Machine-learning estimates, not calculations

SnO2 (P42/mnm), W migration by the interstitial mechanism, rutile, charge +2 by ML-predicted r2SCAN meta-GGA → migration barrier 1.42 eV
tetragonal TiO2 (#141), migration of the manganese interstitial, anatase, 2+ charge state by ML-estimated r2SCAN meta-GGA → migration barrier 0.85 eV
HfO2 (Pca21), S on O's site next to interstitial C by surrogate HSE06 hybrid DFT → binding energy of the complex (Fermi level at the host's own trapped hole's level, > 0 is attractive) -4.05 eV
cubic In2O3 (#206), migration of the P_{O}–V_{O} pair, bixbyite, 3+ charge state by ML-predicted r2SCAN meta-GGA → migration barrier 1.99 eV
wurtzite ZnO, substitutional sulfur on the oxygen site adjacent to substitutional calcium on the zinc site (S_{O}–Ca_{Zn}) by ML-HSE06 hybrid DFT (remark: shallow levels aren't counted) → (0/+2) level's depth below the conduction band minimum 2.26 eV
α-quartz SiO2 (P3221), Ca on Si's site next to Y on Si's site by ML-HSE06 hybrid DFT → binding energy of the complex (neutral defects, > 0 is attractive) 2.36 eV
4H-SiC (P63mc), Sc on Si's site next to interstitial O by surrogate HSE06 hybrid DFT (remark: shallow levels aren't counted) → (−3/−1) level's depth below the conduction band minimum 0.21 eV
cubic Y2O3 (#206), migration of the argon interstitial, bixbyite, neutral charge state by ML-estimated HSE06 hybrid DFT → migration barrier 1.28 eV
α-BeO, oxygen monovacancy adjacent to substitutional sulfur on the oxygen site (V_{O}–S_{O}) by ML-HSE06 hybrid DFT → binding energy of the complex (S_{O}⁰ + V_{O}⁺² → (S_{O}-V_{O})⁺², > 0 is attractive) 0.75 eV
BN (F-43m), Li on B's site next to P on N's site by surrogate HSE06 hybrid DFT (remark: shallow levels aren't counted) → (0/+1) level relative to the valence band maximum 1.5 eV
zinc-blende SiGe (F-43m), S on Si's site next to Y on Ge's site, an ordered alloy by estimated HSE06 hybrid DFT → binding energy of the complex (neutral defects, > 0 is attractive) 1.8 eV
monoclinic InGaZnO4 (#10), substitutional lithium on the zinc site adjacent to substitutional lanthanum on the indium site (Li_{Zn}–La_{In}), ordered alloy by ML-HSE06 hybrid DFT → binding energy of the complex (Fermi energy at mid-gap, > 0 is attractive) 0.07 eV
tetragonal ZrO2 (#137), migration of the nitrogen interstitial, tetragonal, 1- charge state by ML-HSE06 hybrid DFT → migration barrier 1.31 eV
cubic ZnTe (#216), zinc monovacancy adjacent to substitutional antimony on the zinc site (V_{Zn}–Sb_{Zn}) by ML-predicted HSE06 hybrid DFT → binding energy of the complex (Sb_{Zn}⁻¹ + V_{Zn}⁻² → (Sb_{Zn}-V_{Zn})⁻³, > 0 is attractive) -0.39 eV
alpha-Al2O3, oxygen self-interstitial adjacent to substitutional iron on the aluminum site (O_{i}–Fe_{Al}) by ML-HSE06 hybrid DFT (remark: shallow levels aren't counted) → (−1/0) level relative to the valence band maximum 3.89 eV
molybdenite (MoS2) (#194), substitutional sodium on the molybdenum site adjacent to substitutional carbon on the sulfur site (Na_{Mo}–C_{S}) by ML-HSE06 hybrid DFT → binding energy of the complex (Fermi energy at mid-gap, > 0 is attractive) 1.22 eV